Compound; Symmetry; System; Theory; Remark; Result
monoclinic Ba2MgAsP; P21/m, No. 11; (001) face, from the bulk band edges; ML-HSE06; -; valence band maximum below the vacuum level 2.66 eV
W(110) on ZrO2(001) (tetragonal zirconia structure); -; -; ML-r2SCAN+rVV10 with HSE06 band edges; -; electron barrier height 1.37 eV
monoclinic magnesium iron titanium nitride Mg2FeTi3N6; P2/m, No. 10; -; ML-HSE06; -; predicted bandgap energy 0.50 eV
a-Al0.68Mg0.22Si0.1O1.44; -; -; an ML model of a learned potential; -; volumetric mass density 2.82 g/cm³
orthorhombic magnesium zirconium nitride MgZrN2; Pna21, No. 33; Co_Mg center; ML-HSE06; further charges may be stable; transition level ε(0/+) measured from the VBM 1.05 eV
orthorhombic calcium silver tantalum sulfide CaAgTaS4; Cmcm, No. 63; -; ML-HSE06; -; predicted bandgap energy 2.78 eV
ZrSiS contact to 1L arsenene; -; -; ML-r2SCAN+rVV10; -; unrelaxed work of separation W_sep 0.27 J/m²
cubic yttrium ruthenium bismuth oxide Y3Ru2Bi3O12; Ia-3d, No. 230; -; ML-r2SCAN+U; -; effective hole mass 5.3 mₑ
triclinic MgSi4C4; P1, No. 1; Si_C center; ML-HSE06; further charges may be stable; transition level ε(-/0) measured from the VBM 2.16 eV
monolayer MoSe2 on Mo(110); -; -; ML-r2SCAN+rVV10; -; unrelaxed work of separation W_sep 1.56 J/m²
monoclinic rubidium tin fluoride Rb2SnF8; C2/m, No. 12; (111) face, from the bulk band edges; ML-r2SCAN; -; valence band maximum below the vacuum level 9.00 eV
Ge solute in Ni at 700 K; -; -; ML-r2SCAN; -; Gibbs free energy of grain boundary segregation -0.37 eV
tetragonal americium selenide Am7Se10; I-4, No. 82; (110) face; ML-RPBE; -; DFT-RPBE adsorption energy E_ads of H -0.12 eV
monoclinic Mn5ZnSb5C4N4; C2/m, No. 12; -; ML-r2SCAN; -; formation enthalpy -0.16 eV atom⁻¹
tetragonal Cs5AsP4S12; P42/m, No. 84; -; ML-r2SCAN+rVV10; without LO-TO splitting; maximum zone-center phonon frequency (no LO-TO splitting) 636 1/cm
orthorhombic Mg2Sb2Pd2Pt5; Pnma, No. 62; -; ML-r2SCAN; -; average linear thermal expansion coefficient at 300 K 12.8 ppm/K
amorphous SiO2/HfO2 with an oxide layer of 75% W and 25% Sn; -; -; ML-r2SCAN; "a learned potential made the glass; this method failed a lab check; the HfO2 is largely crystalline"; shift in threshold voltage -0.245 V
Sr2N bilayer; -; -; ML-r2SCAN+rVV10; this method failed a lab check; interfacial work of separation 0.469 J/m²
orthorhombic Zr2Ti7Ge2N4; Cmmm, No. 65; -; ML-r2SCAN; without LO-TO splitting; maximum zone-center phonon frequency (no LO-TO splitting) 622 1/cm
monoclinic RbCuSiS3; C2/m, No. 12; Va_Cu× center, Cu-rich conditions; ML-r2SCAN; -; E_f 0.88 eV
Pb2HgF6; Cmce; (001) surface, from the bulk band edges; ML-r2SCAN; -; valence band maximum below the vacuum level 7.09 eV
orthorhombic SrRuO3(100) on a trigonal Ge2Sb2Te5(0001) substrate, lattice match 2; -; -; ML-r2SCAN+rVV10 with HSE06 band edges; this method failed a lab check; electron barrier height 0.04 eV
tetragonal intermetallic Zr5Mn4Os; P4/mmm, No. 123; -; ML-r2SCAN; -; bulk modulus B_0 95 GPa
monoclinic sodium palladium zirconium oxide NaPd2ZrO6; Cm, No. 8; -; ML-r2SCAN+U; -; formation enthalpy -1.62 eV atom⁻¹
orthorhombic La3AsS; Pnma, No. 62; (110) face; ML-r2SCAN+rVV10; -; WF 2.84 eV
monoclinic C14H12I3N5Pd; C2/c, No. 15; -; ML-r2SCAN+rVV10; -; m_e* 4.1 mₑ
monoclinic titanium pyroarsenate; P21/c, No. 14; -; ML-r2SCAN+U; -; G 35.3 GPa
a-SiTaScOxNy (Si:Ta:Sc = 78:16:6, O:N = 80:20); -; -; an ML model of a learned potential; -; volumetric mass density 3.36 g/cm³
YIr/Si(111) contact, with As segregated at the interface; -; -; ML-r2SCAN; -; interfacial energy γ -0.36 J/m²
amorphous Ge20As26Sb5Se49; -; -; ML-r2SCAN with HSE06's shift; "a learned potential made the glass; this method failed a lab check"; predicted Tauc band gap 1.29 eV
triclinic titanium tin silicide Ti8SnSi7; P-1, No. 2; Va_Si× center, Si-rich conditions; ML-r2SCAN; -; E_f 2.40 eV
monoclinic lithium aluminium chloride; P21/c, No. 14; (100) face; ML-r2SCAN; -; specific surface energy 0.06 J/m²